Surrogate-model predictions

[ML-predicted r2SCAN] 3C-SiC, substitutional Hf on the C sublattice diffusing with a C vacancy with charge -1: activation energy for migration = 4.39 eV